Neural-network predictions.

With ML-HSE06, we obtain for a Si_B center in BP in P63mc (remark: further charges may be stable) a (+1/0) level relative to the valence band maximum of 1.7 eV.

With ML-r2SCAN, we obtain for Cu3Se2 in R32 an enthalpy of formation of -0.2 eV/atom.

With ML-r2SCAN, we obtain for largely disordered Ta3Sr on amorphous HfSiO4 (remark: a learned potential made the glass) a work per unit area to separate the interface without relaxation of 3.0 J m-2.

With ML-r2SCAN, we obtain for Ba3SiO5 in I4/mcm a static dielectric constant of 23.

With ML-r2SCAN+rVV10 with HSE06 band edges, we obtain for CoAl (110) deposited on Li2SiO3 (100) an n-type Schottky barrier of 3.4 eV.

With ML-r2SCAN, we obtain for the InGaAs2 (001)–NbPd3 interface an energy per unit interface area of 0.5 J m-2.

With ML-HSE06, we obtain for Ba3Ca4Ag2O12 in Cm a high-frequency dielectric constant of 4.2.

Calculations on RbCuWTe4 in I-4 with ML-r2SCAN+rVV10 (remark: without LO-TO splitting) yield an ω_max(Γ) of 241 cm^-1.

Calculations on Mg on La's site in LaSc3O6 in P21/m with ML-r2SCAN with HSE06 band edges (remark: further charges may be stable) yield an acceptor ionization energy (0/-1) of 0.7 eV.

Calculations on Sn on Bi's site in BiGaO3 in P63/mmc with ML-HSE06 (remark: further charges may be stable) yield a (+1/0) level relative to the valence band maximum of 1.8 eV.

With ML-r2SCAN+rVV10 with HSE06 band edges, we obtain for PdSb2 (100)/orthorhombic SrZrO3 (010) (remark: this method failed a lab check) an n-type Schottky barrier of 2.1 eV.

With ML-r2SCAN with HSE06's shift, we obtain for amorphous Ge–As–Te–Se (18 at.% Ge, 18 at.% As, 14 at.% Te and 50 at.% Se) (remark: a learned potential made the glass; this method failed a lab check) an estimated Tauc gap of 1.3 eV.

Calculations on amorphous Nb0.42Ta0.3Ti0.15Zr0.13Ox with ML-r2SCAN+rVV10 (remark: a learned potential made the glass) yield an elastic modulus of 87 GPa.

With ML-r2SCAN, we obtain for Ti3InC in Pm-3m a free-carrier plasma frequency of 2.6 eV.

Calculations on Sr2Ag3Sn in Pmc21 with ML-r2SCAN yield a plasma energy ħω_p (r2SCAN) of 2.8 eV.

With ML-r2SCAN, we obtain for one phosphorus and one zirconium atom with their lattice sites swapped in ZrP in P63/mmc (charge: 0) a close anti-site pair energy of 7.8 eV.

Calculations on amorphous Te10Si21Se69 with an ML model of a learned potential yield a mass per unit volume of 3.6 g/cm³.

Calculations on Sc8PSe3Te4 in R-3m with ML-r2SCAN yield a K0 of 77 GPa.

Calculations on amorphous Si–As–Se–S (22 at.% Si, 5 at.% As, 60 at.% Se and 13 at.% S) with ML-r2SCAN+D3 (remark: a learned potential made the glass) yield an estimated Eg excluding tail states of 2.2 eV.

With ML-r2SCAN+rVV10, we obtain for the (310) surface of Y6Er4In2HgPd3 in I-4 an E_surf of 1.3 J m-2.

With ML-r2SCAN, we obtain for CoCu2Ag5F11 in R-3 a K0 of 79 GPa.

Calculations on Cu7Ag in P-1 with ML-r2SCAN yield a free-carrier plasma frequency of 8.4 eV.

With ML-r2SCAN+rVV10, we obtain for NiNbO3 in P-1 (remark: without LO-TO splitting) an ω_max(Γ) of 732 cm^-1.

With ML-r2SCAN+rVV10, we obtain for amorphous Al0.43La0.32Hf0.25Ox (remark: a learned potential made the glass) an elastic modulus of 111 GPa.

With ML-r2SCAN, we obtain for ErTi2Ga4 in I4/mmm a free-carrier plasma frequency of 3.0 eV.

Calculations on the (001) surface of Mg4FeBi6Sb2Rh3 in P2/m with ML-r2SCAN+rVV10 yield a vacuum work function of 4.3 eV.

With ML-r2SCAN, we obtain for TiNb4O5 in P4/mmm a shear modulus of elasticity of 153 GPa.

Calculations on two-layer HfBiSe with ML-r2SCAN+rVV10 (remark: this method failed a lab check) yield a work of separation W_sep of 0.40 J m-2.

Calculations on the Sr2LaBiO6 (001) surface in P1 with ML-r2SCAN yield an ionization energy of 4.4 eV.

With ML-HSE06, we obtain for amorphous Mg0.58La0.18Ta0.13Ge0.11Ox (remark: a learned potential made the glass) an estimated band gap (tail states included) of 5.0 eV.

Calculations on KNiF3 in C2/m with ML-r2SCAN+U (remark: without LO-TO splitting) yield an ω_max(Γ) of 487 cm^-1.

With ML-r2SCAN, we obtain for Sr3Ag4Ge2PdSe9 in C2 a clamped-ion permittivity ε∞ computed with the r2SCAN functional of 8.